| compound | space group | case | functional | remark | result |
|---|---|---|---|---|---|
| amorphous Bi-Al-La-O-N (cation ratio Bi:Al:La = 68:19:13, N/(N+O) = 0.38) | - | - | ML-r2SCAN+rVV10 | a learned potential made the glass | energy of formation -1.47 eV per atom |
| monolayer SnS on NiAl(110) | - | - | ML-r2SCAN+rVV10 with HSE06 band edges | this method failed a lab check | Φ_Bn 0.99 eV |
| Cs2PdBr3F | Amm2 | (131) surface, from the bulk band edges | ML-HSE06 | - | valence band maximum below the vacuum level 6.39 eV |
| Ba4Zr3TiO12 | #107 | Ti vacancy (V_Ti) | an ML model of the study of a defect (r2SCAN, against HSE06's band edges) | further charges may be stable | ΔH_f of the defect at E_F = E_VBM + E_g/2 in its most favorable growth limit 2.72 eV |
| (120) Cs3Sr7Pu3Sn2O20 surface | #43 | - | ML-r²SCAN | - | r²SCAN adsorption energy of COOH -1.24 eV |
| Mg2AgZn4Al3 | #115 | - | ML-r²SCAN | - | incompressibility 74 GPa |
| Mg7Pd | R-3m | - | ML-PBEsol | - | incompressibility 46.6 GPa |
| amorphous SiMgAlOx (Si:Mg:Al = 39:38:23) | - | - | ML-r²SCAN | a learned potential made the glass | estimated energy gap including band tails 4.21 eV |
| DyNi2B2C (dysprosium nickel borocarbide) | #139 | (105) face | an ML model of the study of adsorption in HSE06 (starting from r2SCAN's structures) | - | E_ads of OH (HSE06) -1.56 eV |
| BaMo2O4 | #141 | - | ML-r2SCAN+U | - | estimated electronic band gap 2.45 eV |
| Ba3Ce3Cl10F5 | C2/c | - | ML-r2SCAN+U+rVV10 | - | incompressibility 43.7 GPa |
| Rb2Na4U6S17 | P4/mnc | - | ML-r²SCAN | - | effective mass of electrons 9.2 m_e |